Surrogate-model predictions

Compound	Space group	System	Theory	Result
wurtzite GaN	-	N vacancy immediately neighbouring a single F interstitial	ML-HSE06	binding energy with pair and constituents neutral 4.13 eV
diamond-cubic Ge	Fd-3m	complex of an As_Ge substitution and an extra, interstitial lithium atom	ML-HSE06	binding energy when E_F lies at the valence band's top -0.33 eV
baddeleyite-type HfO2	-	V_O defect with one Li atom in an interstitial position as its nearest neighbour	surrogate HSE06	binding energy, neutral complex from neutral partners 1.35 eV
Hf0.5Zr0.5O2 in hafnia's polar orthorhombic form, with Hf and Zr in alternate (001) planes	-	complex of a La atom occupying a Hf site and W in place of one Zr atom	ML-predicted HSE06	complex binding energy, La_Hf(-1) + W_Zr(0) → La_Hf–W_Zr(-1) 0.17 eV
Si-I	-	Ge on Si's site next to a vacancy of Si	surrogate HSE06	charge-conserving binding energy for Ge_Si(0) + v_Si(0) → Ge_Si–v_Si(0) 0.43 eV
theta-Al2O3	-	Sr substituting for Al with Mg occupying one Al site as its nearest neighbour	ML-estimated HSE06	binding energy for all-neutral constituents 0.97 eV
4H-SiC	P63mc	H at an interstitial site next to the Cu_C substitutional defect	surrogate HSE06	binding energy (positive if they attract) (Cu_C(-1) + H_i(+1) → Cu_C–H_i(0)) 2.06 eV
cubic Sc2O3	Ia-3	Ga at a site normally held by Sc in the first coordination shell of Ga substituting for Sc	ML-HSE06	binding energy (attraction positive) for Ga_Sc(-2) + Ga_Sc(0) → Ga_Sc–Ga_Sc(-2) 0.28 eV
bixbyite In2O3	-	interstitial N and the Mn interstitial on neighbouring sites	ML-predicted HSE06	association energy for Mn_i(+2) + N_i(0) → Mn_i–N_i(+2) 1.53 eV
wurtzite AlN	P63mc	substitutional In on the Al sublattice paired with interstitial Li	ML-predicted HSE06	binding energy of the neutral pair 0.16 eV
hafnon, HfSiO4	-	nearest-neighbour configuration of N occupying one O site and a single Ga atom replacing Si	ML-predicted HSE06	binding energy for Ga_Si(-1) + N_O(-1) → Ga_Si–N_O(-2) -0.64 eV